Machine-learning estimates for materials that may not exist (not first-principles results)

Calculations on the O_P defect in Cu₄SnP₁₀ in R3m, rhombohedral with ML-r²SCAN with HSE06 band edges (remark: further charges may be stable) yield an ε(1+/0) − E_v of 0.95 eV.

With ML-DD-RSH-CAM, we obtain for the V_N defect in ScTa₃N₆ in Ia3̄, cubic (remark: further charges may be stable) an ε(1+/0) − E_v of 1.69 eV.

With ML-HSE06, we obtain for the Sn_In defect in ordered In₀.₂₅Ga₀.₇₅N in Cm, monoclinic (remark: further charges may be stable) an ε(1+/0) − E_v of 2.17 eV.

With ML-DD-RSH-CAM, we obtain for the In_Zn defect in AgZn₂AlS₄ in I4̄2m, tetragonal (remark: further charges may be stable) an ε(1+/0) − E_v of 3.47 eV.

Calculations on the Si_Al defect in ordered Ga₀.₁₂₅Al₀.₈₇₅N in Cm, monoclinic with ML-DD-RSH-CAM (remark: further charges may be stable) yield an ε(1+/0) − E_v of 6.07 eV.

With ML-HSE06, we obtain for the In_Cd defect in CdIn₄As₄Se in R3m, rhombohedral (remark: further charges may be stable) an ε(1+/0) − E_v of 0.45 eV.

Calculations on the Au_Se defect in germanium selenide in Pnma, orthorhombic with ML-r²SCAN+rVV10 with HSE06 band edges (remark: further charges may be stable) yield an ε(1+/0) − E_v of 0.26 eV.

Calculations on the V_Nb defect in SrLa₂Nb₂O₉ in Cmc2₁, orthorhombic with ML-r²SCAN with HSE06 band edges (remark: further charges may be stable) yield an ε(1+/0) − E_v of 1.15 eV.